Rough figures, taken from calculations and perturbed at random

approximate HSE06 hybrid DFT predicts that B replacing Ga neighboring Ca replacing Ga (BGa–CaGa) in wurtzite GaN has an E_bind (energy released on pairing) for neutral pair from neutral constituents of 1.41 eV.
approximate HSE06 hybrid DFT gives N replacing O neighboring N replacing O (NO–NO) in indium gallium zinc oxide InGaZnO₄ [P2/m] (chemically ordered alloy) an E_bind (energy released on pairing) for (N_O–N_O)⁺ from N_O⁰ + N_O⁺ of 1.74 eV.
approximate HSE06 hybrid DFT gives C on N's site next to Mg on Si's site in β-Si3N4 [P63/m] (remark: C_N–Mg_Si can rearrange into a lower defect) an E_bind (energy released on pairing) for (C_N–Mg_Si)⁰ from C_N⁺ + Mg_Si⁻ of 1.11 eV.
approximate HSE06 hybrid DFT predicts that Mg replacing Zn neighboring Li at an interstitial site (Mg_Zn–Liᵢ) in wurtzite ZnO has an E_bind (energy released on pairing) for p-type limit, E_F = E_v of -0.03 eV.